{"formula": "tetragonal Sr3Cu10Sb3Au5", "sg": "I422, #97", "xc": "ML-r2SCAN", "bulk modulus [GPa]": 88}